Machine-learning estimates, not calculations

estimated hybrid DFT (HSE06) predicts that diffusion of interstitial bismuth in ZnS in F-43m, #216 (zinc-blende, q = +1) has a migration barrier of 0.93 eV. surrogate DFT (r2SCAN) gives diffusion of interstitial silicon in CdTe (q = 0) a migration barrier of 0.5 eV. ML-estimated DFT (r2SCAN) gives diffusion of the Ta_Al-V_Al complex in Al₂O₃ in C2/m, #12 (θ-phase, q = -1) a migration barrier of 2.8 eV. ML-estimated DFT (r2SCAN) gives Cr migration by the interstitial mechanism in ZrO2 in P21/c (monoclinic, charge +6) a migration barrier of 2.15 eV. ML-DFT (r2SCAN) gives diffusion of interstitial iron in HfZrO₄ in Pc, #7 (ordered ferroelectric, q = +2) a migration barrier of 2.33 eV.